Surrogate-model predictions

- ZnGaInO4 in P2/m, No. 10, Li dopant on a Zn site adjacent to an As dopant on a Zn site, an ordered alloy: ML-HSE06 (remark: shallow levels aren't counted) trap depth Ec − Et (2+/+) 0.89 eV